Estimates, from a fitted model

# ML-estimated band gap [electron-volts]; ML-estimated Debye θ [K]
Ag₆AsSe₅Br 1.04, 150
KIn(SeO₄)₂ 4.20, 269
NdNbSe₄ 1.00, 227
SiSbS₃ 1.93, 226
Na6ZnTe4 2.76, 190
Ag₁.₇Na₀.₃O [Pn3̄m, no. 224] 1.67, 167
Ag2ZnGeS4 2.54, 254
Nd₂Ge₂O₇ (neodymium pyrogermanate) 4.87, 435
Ba₂Se₄Ti 1.54, 179
KHoCdSe₃ 2.50, 186
Cd₂Cu₂SnSe₅ 1.08, 205
Mg0.95Zn0.05SiN2 5.53, 878
H5C5.85ICl2F0.15 2.97, 181
LiIn₅Te₈ [I4̄2m, no. 121] 1.12, 161
CuHgOCl 2.13, 152
Sr₀.₁₅Pb₀.₈₅Se 0.61, 179
YPrSe₃ 1.62, 241
Si₀.₈₃Pb₀.₁₇ 0.37, 359
GdAgO₂ [R3̄m, no. 166] 3.66, 258
Cd0.07In0.93Te0.17As0.83 0.50, 220
RbYSn₃S₈ 1.99, 217
Al₀.₁₄Ga₀.₈₆P 2.29, 445
TbLuO3 5.53, 395
B6PtSe10 1.68, 216
Cu₂Ga₂BaS₆ 2.48, 285
Sn₀.₉₉₇Se₀.₃O₀.₇ 0.77, 251
TcH₆C₄Se₄ 1.91, 178
Te0.7Se0.3 [P1] 0.72, 153
Zn₀.₄₃Cd₂.₅₇P₂ 0.79, 234
Pb₀.₉Ge₀.₁S 0.84, 185
Ba8P6H4O25 7.08, 329
LaFe₀.₉₈₆Ni₀.₀₁₄O₃ 2.10, 463